Surrogate-model predictions (not first-principles results).

Calculations on Pd5Pt2La4 (C2/m, monoclinic) with ML-r²SCAN yield a second-order elastic constant C12 of 79 GPa.
Calculations on Ti2Ta2N3 (C2/m, monoclinic) with ML-r²SCAN yield a second-order elastic constant C12 of 182 GPa.
Calculations on Zn6Al3Mg7Ca2Te2 (P21/c, monoclinic) with ML-r²SCAN yield a second-order elastic constant C12 of 32 GPa.
With ML-r2SCAN+rVV10, we obtain for Bi3Rh (Pnma, orthorhombic) a second-order elastic constant C12 of 37 GPa.
Calculations on Al2GaMgBa (P-4m2, tetragonal) with ML-r²SCAN yield a second-order elastic constant C12 of 21 GPa.
With ML-r2SCAN+rVV10, we obtain for In2Sr5SbAs5 (Imm2, orthorhombic) a second-order elastic constant C12 of 26 GPa.
Calculations on La12Ag6Rh (Im-3) with ML-r²SCAN yield a second-order elastic constant C12 of 31 GPa.
With ML-r²SCAN, we obtain for TiPdBi (I4/mmm) a second-order elastic constant C12 of 87 GPa.
Calculations on TiNdSi2 (P21/m, monoclinic) with ML-r²SCAN yield a second-order elastic constant C12 of 68 GPa.
With ML-r²SCAN, we obtain for Mn3Hf (R-3m, rhombohedral) a second-order elastic constant C12 of 24 GPa.
With ML-r²SCAN, we obtain for Cu5Y4La (P4/mmm, tetragonal) a second-order elastic constant C12 of 51 GPa.
Calculations on Ni4Zn7Y6Sr (Pmm2, orthorhombic) with ML-r²SCAN yield a second-order elastic constant C12 of 54 GPa.
With ML-r²SCAN, we obtain for Ca2Cu2Pt9W3 (I4/mmm) a second-order elastic constant C12 of 161 GPa.
With ML-r2SCAN+rVV10, we obtain for Sr3Ca3Sb4P2 (P-62m, hexagonal) a second-order elastic constant C12 of 29 GPa.
With ML-r²SCAN, we obtain for NdBiSr2O6 (C2/m, monoclinic) a second-order elastic constant C12 of 72 GPa.
With ML-r2SCAN+rVV10, we obtain for AlGa7P8 (F-43m, cubic) a second-order elastic constant C12 of 62 GPa.
With ML-r²SCAN, we obtain for Zn2CdGa2Fe4Si13Ni18 (F-43m, cubic) a second-order elastic constant C12 of 145 GPa.
Calculations on Pd3Cr5C (P63/mcm, hexagonal) with ML-r²SCAN yield a second-order elastic constant C12 of 91 GPa.
Calculations on Al3PdCa4 (P4/mmm, tetragonal) with ML-r²SCAN yield a second-order elastic constant C12 of 34 GPa.
Calculations on Ag5Li (Cmmm) with ML-r²SCAN yield a second-order elastic constant C12 of 73 GPa.
With ML-r2SCAN+rVV10, we obtain for YLa2CaTe4 (P2/m, monoclinic) a second-order elastic constant C12 of 30 GPa.
Calculations on Ru2Pd3AlY3 (C2/m, monoclinic) with ML-r²SCAN yield a second-order elastic constant C12 of 98 GPa.
Calculations on Pt4Hf5 (I4/m, tetragonal) with ML-r²SCAN yield a second-order elastic constant C12 of 143 GPa.
With ML-r²SCAN, we obtain for PbBi3Ta2GdO12 (P-3, trigonal) a second-order elastic constant C12 of 64 GPa.